Surrogate-model predictions

## NbIr(110)/Nb3Ge(110) interface
ML-predicted r2SCAN+rVV10 results
work of separation W_sep: 5 J m-2